Within ML-r2SCAN meta-GGA, non-crystalline Ni-Ta-B (25 at.% Ta and 5 at.% B, balance Ni) (remark: a learned potential made the glass; the modulus is about 15% above a fully relaxed glass's) is found to have an elastic modulus of 147 GPa. amorphous Ni81Al13Sc6 oxynitride with 50% N was studied in ML-r2SCAN+rVV10 (remark: a learned potential made the glass), where its elastic modulus equals 118 GPa. amorphous In50Ag33Mg17 oxide was studied in ML-r2SCAN+rVV10 (remark: a learned potential made the glass), where its elastic modulus equals 90 GPa. Zr-H-N glass (37 at.% H and 18 at.% N, balance Zr, ρ = 2.066 g/cm³) was studied in ML-r2SCAN+rVV10 (remark: a learned potential made the glass), where its elastic modulus equals 130 GPa. Within ML-r2SCAN+rVV10, amorphous As13Se71Te16 (remark: a learned potential made the glass) is found to have an elastic modulus of 14.1 GPa. amorphous La61Si26Sr13 oxide was studied in ML-r2SCAN+rVV10 (remark: a learned potential made the glass), where its elastic modulus equals 74 GPa. Within ML-r2SCAN+rVV10, SiB1.381 glass (ρ = 2.815 g/cm³) (remark: a learned potential made the glass) is found to have an elastic modulus of 237 GPa. Te-Si-Ge glass (37 at.% Si and 5 at.% Ge, balance Te) was studied in ML-r2SCAN+rVV10 (remark: a learned potential made the glass), where its elastic modulus equals 20.3 GPa. amorphous Zn54As23Mg13Sn10 oxide was studied in ML-r2SCAN+rVV10 (remark: a learned potential made the glass), where its elastic modulus equals 92 GPa. amorphous Si62Mg28Al10 oxide was studied in ML-r2SCAN+rVV10 (remark: a learned potential made the glass), where its elastic modulus equals 84 GPa. Within ML-r2SCAN+rVV10, SiTiMgON glass (26.4 at.% Si, 8.6 at.% Ti, 6.2 at.% Mg, 24.1 at.% O and 34.7 at.% N) (remark: a learned potential made the glass) is found to have an elastic modulus of 161 GPa. Within ML-r2SCAN+rVV10, Y-Al-O glass (cation ratio Y:Al = 68:32) (remark: a learned potential made the glass) is found to have an elastic modulus of 117 GPa. Se-Ag-Te glass (17 at.% Ag and 14 at.% Te, balance Se) was studied in ML-r2SCAN+rVV10 (remark: a learned potential made the glass), where its elastic modulus equals 22.5 GPa. AlSiBON glass (22.6 at.% Al, 16.3 at.% Si, 2.9 at.% B, 32.6 at.% O and 25.6 at.% N) was studied in ML-r2SCAN+rVV10 (remark: a learned potential made the glass), where its elastic modulus equals 171 GPa. Within ML-r2SCAN+rVV10, amorphous Sn70Al17Zn13 oxide (remark: a learned potential made the glass) is found to have an elastic modulus of 132 GPa. non-crystalline Ni-W-Sr (10 at.% W and 5 at.% Sr, balance Ni) was studied in ML-r2SCAN meta-GGA (remark: a learned potential made the glass; the modulus is about 15% above a fully relaxed glass's), where its elastic modulus equals 115 GPa.